compound	space group	functional	remark	result
interface between crystalline Be3Lu and Al2O3	-	ML-r²SCAN	a learned potential made the glass; this method failed a lab check	EWF 3.46 eV
Mo2NaO5	No. 2	ML-r2SCAN, quasi-harmonic to first order	-	average linear CTE at room temperature (r2SCAN) 8.1 ppm/K
TaYLa2O7	No. 63	ML-r²SCAN	-	hole eff. mass 2.08 m_e
amorphous Ge–Si–Se (24 at.% Ge, 19 at.% Si and 57 at.% Se)	-	ML-HSE06	a learned potential made the glass	predicted band gap excluding tail states 2.30 eV